# Approximate values from a learned model for possibly hypothetical materials (not simulated directly)

Crystal	Symmetry	System	Method	Remark	Result
Al2O3/Ti3Hf interface	-	-	ML-r2SCAN	a learned potential made the glass; this method failed a lab check	EWF 3.68 eV
ZrSiTe/single-layer SnS contact	-	-	ML-r²SCAN+rVV10	-	unrelaxed work of separation W_sep 0.33 J/m²
Mg2GaSbN4	Pmn21	absolute temperature 300 K	ML-r2SCAN	-	lattice thermal conductivity without isotope scattering 64 W/m-K
I-42d CuGaSe2(103) on F-43m VFeSb(100)	-	-	ML-r²SCAN+rVV10 with HSE06 band edges	-	barrier height for holes going from the film to the substrate 0.05 eV
amorphous (TeO2)0.702(Al2O3)0.094(La2O3)0.076(PbO)0.129	-	-	ML-r2SCAN	a learned potential made the glass	static k value 17.6
LaLuAlH3O3	Imm2	-	ML-r2SCAN	-	estimated band-gap energy 3.49 eV
FrNbTl2Ge3S13	Cm	(001) slab	ML-r²SCAN+rVV10	-	E_surf 0.19 J/m²
Fm-3m ErAs(100) on R-3m B6As(10-11)	-	-	ML-r²SCAN+rVV10 with HSE06 band edges	this method failed a lab check; 4f levels left out	electron Schottky barrier 1.59 eV
CoTe(PO4)2	P21/c	-	ML-r²SCAN+U and HSE06	-	static dielectric constant ε_0 8.4
amorphous In85Co15 oxide	-	-	ML-r²SCAN+rVV10	a learned potential made the glass	tensile modulus 107 GPa
Ra2SrTe3	Immm	-	ML-HSE06	-	estimated band-gap energy 2.49 eV
BeSiS3	C2221	(101) slab	an ML model of the study of adsorption in HSE06+D4 (starting from r²SCAN's structures)	-	energy change on hydrogen adsorption using the HSE06 hybrid functional with Grimme's D4 dispersion 0.58 eV